A fitted model's guesses for known or invented materials

Crystal; Symmetry; System; Functional; Remark; Result
monoclinic Ba2SrTe3; Cc; -; ML-DFT (r2SCAN); -; average LTC at room temperature excluding isotope scattering, from r2SCAN Boltzmann transport calculations 2.59 W m-1 K-1
amorphous Hf0.49Al0.19Ta0.18W0.14O2.135; -; -; ML-DFT (r2SCAN); a learned potential made the glass; static dielectric constant 15.1
triclinic NiIrTe6; P-1; -; ML-r2SCAN+rVV10; -; plasma frequency ω_p 2.79 eV
rhombohedral SrTi(BO3)2(10-14) slab; R-3; -; an ML model of the study of adsorption in HSE06+D4 (starting from r2SCAN's structures); -; H2O adsorption energy (HSE06+D4) -0.93 eV
amorphous Al88Sr9La3 oxide; -; -; ML-r2SCAN with HSE06's shift; "a learned potential made the glass; this method failed a lab check"; estimated Tauc optical gap 5.91 eV
amorphous As0.17P0.04Te0.41Se0.38; -; -; ML-DFT (r2SCAN); a learned potential made the glass; static dielectric constant 21.0
tetragonal LiSc5GaRu3; P4/mmm; V_Ga^{0} center, Ga-rich; ML-DFT (r2SCAN); -; formation energy 2.24 eV
In0.8125Ga0.1875As/InAs0.75Sb0.25 heterostructure, strained to GaAs (110); -; -; ML-HSE06 + SOC; this method failed a lab check; valence band offset of the first layer with respect to the second layer -0.44 eV